Estimated by a model fitted to DFT

CuS(0001) grown on Sc2Si2O7(110)
functional: ML-r2SCAN+rVV10
remark: this method failed a lab check: work of separation
interfacial work of separation: 0.61 J/m^2